Estimates from a network trained on simulations:

Crystal; Method; Unrelaxed W_sep [J/m²]
MoSSe monolayer (Se side down)/Mg(0001) interface; ML-r2SCAN+rVV10; 0.49